ML estimates for possibly hypothetical materials:

Task: estimate the ML-DD-RSH-CAM result for the hydrogen interstitial in monoclinic LaNbO<sub>4</sub> (space group C2/c) (remark: further charges may be stable).
Answer: transition level above valence band (+1/0) 4.76 eV

Task: estimate the ML-DFT-HSE06 result for the hydrogen interstitial in monoclinic Cs<sub>2</sub>Zr<sub>2</sub>C<sub>2</sub>S<sub>2</sub>O<sub>13</sub> (space group P2<sub>1</sub>/m) (remark: further charges may be stable).
Answer: transition level above valence band (+1/0) 3.73 eV

Task: estimate the ML-DFT-HSE06 result for oxygen-site fluorine in cubic Na<sub>3</sub>SbO<sub>3</sub> (space group I-43m) (remark: further charges may be stable).
Answer: transition level above valence band (+1/0) 2.03 eV

Q: What does ML-r²SCAN+rVV10 with HSE06 band edges give for sulfur-site chlorine in monoclinic ZrS<sub>3</sub> (space group P2<sub>1</sub>/m) (remark: further charges may be stable)?
A: The transition level above valence band (+1/0) is 1.89 eV.

Task: estimate the ML-r²SCAN with HSE06 band edges result for oxygen-site fluorine in orthorhombic La<sub>2</sub>UO<sub>6</sub> (space group Pmn2<sub>1</sub>) (remark: further charges may be stable).
Answer: transition level above valence band (+1/0) 2.52 eV

Q: What does ML-r²SCAN with HSE06 band edges give for a missing tellurium atom in trigonal ScRhTeO<sub>6</sub> (space group P-31c) (remark: further charges may be stable)?
A: The transition level above valence band (+1/0) is 1.04 eV.

Task: estimate the ML-DFT-HSE06 result for gallium-site chromium in monoclinic BaGa<sub>2</sub>Si<sub>2</sub>O<sub>8</sub> (space group C2/c) (remark: further charges may be stable).
Answer: transition level above valence band (+1/0) 2.96 eV

Q: What does ML-r²SCAN with HSE06 band edges give for iron-site chromium in monoclinic CaFeTeO<sub>6</sub> (space group C2) (remark: further charges may be stable)?
A: The transition level above valence band (+1/0) is 1.14 eV.